Estimates for ideal, clean interfaces

| formula | theory | remark | result |
|---|---|---|---|
| Pm-3m RuAl(100) on P63/mmc YCuO2(11-20) | estimated r2SCAN+rVV10 | this method failed a lab check: work of separation | work of interfacial separation 2.16 J/m2 |
| film of C15 ZrW2(110) on orthorhombic aluminum tantalate (010) | estimated r2SCAN+rVV10 | this method failed a lab check: work of separation | work of interfacial separation 2.37 J/m2 |
| titanium(0001)/cobalt monosilicide (001) (FeSi type) stack | estimated r2SCAN+rVV10 | this method has passed no lab check, and failed one on pairs that react | work of separation (WoS) 4.62 J/m2 |
| Pm-3m Ti3AlN(110) on I-42d MgSiAs2(101) | estimated r2SCAN+rVV10 | this method failed a lab check: work of separation | work of interfacial separation 3.04 J/m2 |
| film of fcc copper(111) on tetragonal Nb5Ge3(101) | estimated r2SCAN+rVV10 | - | work of interfacial separation 3.05 J/m2 |
| film of rutile ruthenium dioxide (100) on cubic silver chloride (110) | estimated r2SCAN+rVV10 | this method failed a lab check: work of separation | work of interfacial separation 1 J/m2 |
| film of cubic magnesium sulfide (100) on hexagonal cadmium selenide (11-20) | estimated r2SCAN+rVV10 | - | work of interfacial separation 0.34 J/m2 |
| film of tetragonal TaMoN(001) on tantalum nitride (10-10) (P-62m) | estimated r2SCAN+rVV10 | - | work of interfacial separation 2.42 J/m2 |
| film of hexagonal zirconium(10-11) on hexagonal vanadium aluminum carbide (10-10) | estimated r2SCAN+rVV10 | - | work of interfacial separation 3.04 J/m2 |
| film of hexagonal hafnium(0001) on cubic zinc selenide (110) | estimated r2SCAN+rVV10 | this method failed a lab check: work of separation | work of interfacial separation 2.35 J/m2 |
| film of tetragonal Hf2Ge(112) on C15 YPt2(111) | estimated r2SCAN+rVV10 | - | work of interfacial separation 4.31 J/m2 |
| film of rhombohedral calcium cyanamide (01-12) on cubic potassium chloride (110) | estimated r2SCAN+rVV10 | - | work of interfacial separation 0.35 J/m2 |
| P63/mmc AuSn(10-11) on Fm-3m Mg2Sn(111) | estimated r2SCAN+rVV10 | this method failed a lab check: work of separation | work of interfacial separation 1.37 J/m2 |
| film of cubic lanthanum dihydride (110) on orthorhombic Pt2Ge3(201) | estimated r2SCAN+rVV10 | - | work of interfacial separation 1.83 J/m2 |
| magnesium(0001)/magnesium titanate (0001) (ilmenite type) stack | estimated r2SCAN+rVV10 | this method failed a lab check: a work of adhesion's change between two substrates | work of separation (WoS) 0.66 J/m2 |
| film of β-Ta2N(0001) on rhombohedral lanthanum aluminate (0001) | estimated r2SCAN+rVV10 | this method failed a lab check: work of separation | work of interfacial separation 1.7 J/m2 |